Learned estimates of DFT results for materials that may not exist

With ML-DFT-r2SCAN, we obtain for Ba₆InCu₆Sn₂ [C2/m] a smallest intraband plasma frequency of 1.29 eV.
With ML-r2SCAN+rVV10, we obtain for FeCo(110) with a tetragonal YSi₂(103) overlayer, fit 2 a closest atomic contact across the interface of 2.24 Å.
With ML-r2SCAN+U, we obtain for CaLu₂MnO₆ [R3] a highest phonon frequency ω_max of 671 cm-1.
Calculations on CaAl₂CO₆ [C2/c] with ML-DFT-r2SCAN yield a non-SOC r2SCAN band gap of 5.36 eV.
Calculations on NiSnSb [Fmmm] with ML-DFT-r2SCAN yield a relative change in magnetic moment per unit volumetric strain, (dM/M)/(dV/V) of 4.90.
With ML-r2SCAN+U, we obtain for HgFe3O2(SeO3)2 [R-3m] a maximum magnetic moment on an individual atom of 3.9 Bohr magnetons.
Calculations on Sc₂Cu₂GeTa [P6̄m2] with ML-DFT-r2SCAN yield a light transmittance τ_v of a 10 nm layer of 26.0 %.
Calculations on RuB₂(001) with a Mo₂N(100) overlayer, fit 4 with ML-r2SCAN+rVV10 yield a work function of Mo₂N minus that of RuB₂ of 0.38 eV.
With ML-DFT-r2SCAN, we obtain for the (001) surface of Cd2P2O7 [P-1] a mean of the two principal surface stresses (tension positive) of 1.28 N/m.
Calculations on Sr₂CaMn₂ZnNi₃ [P4mm] with ML-DFT-r2SCAN yield a reflectivity at 633 nm of 54.5 %.
Calculations on LaZn₂Ga [P4/mmm] with ML-DFT-r2SCAN yield an interband contribution to ε_2 at 3 eV of 8.0.
With ML-DFT-r2SCAN, we obtain for Sc12Ga6As6P4Se3 [C2/m] an interband contribution to ε_2 at 5 eV of 9.5.
Calculations on the Rh(001)–Al-terminated Ti₃AlC₂(0001) interface with ML-r2SCAN+rVV10 yield a metal–substrate distance of 1.78 Å.
With ML-DFT-r2SCAN, we obtain for TiFe₂SiAs [I4mm] a reflectance at the dip of 42.4 %.
With ML-r2SCAN+rVV10, we obtain for Sr₇Bi₃N₂ [Cmmm] a solar absorptance at zero transmittance of 71.1 %.
With ML-DFT-r2SCAN, we obtain for RbAlAg₄F₈ [Pmc2₁] a predicted smallest direct band-gap energy E_g,dir of 1.60 eV.
Calculations on ScCo4Hf4 [P42/nmc] with ML-DFT-r2SCAN yield a relative change in magnetic moment per unit volumetric strain, (dM/M)/(dV/V) of 2.15.
With ML-DFT-r2SCAN, we obtain for Cs₂Ba₂B₁₀O₁₇(OH)₂ [C2] (for T = 300 K) a heat capacity at constant volume (C_v) of 1.84 MJ/(m³ K).
With ML-DFT-r2SCAN, we obtain for YPd2Ge2 [I4/mmm] a real dielectric function ε_1(633 nm) of -3.9.
Calculations on ScPt2Cd4 [P42/mnm] with ML-DFT-r2SCAN yield a spectral width of the hyperbolic regime of 0.000 eV.
With ML-r2SCAN+U, we obtain for CaGa₃Cr₉O₁₉ [P6₃/mmc] a magnetic energy difference ΔE = E_other − E_FM (lowest-energy other order) of -51 meV per magnetic atom.
With ML-r2SCAN+rVV10, we obtain for RaKFeTe₃ [P2₁/m] (for T = 300 K) a 4ph percentage of the scattering rate of heat-carrying modes of 13.4.
With ML-DFT-r2SCAN, we obtain for LaMg₃Ir₂ [C2/m] an energy of the lowest plasmon mode of 11.6 eV.
Calculations on MnReF₆ [R3̄] with ML-r2SCAN+U and HSE06 yield a frequency of the most intense IR-active phonon of 534 cm-1.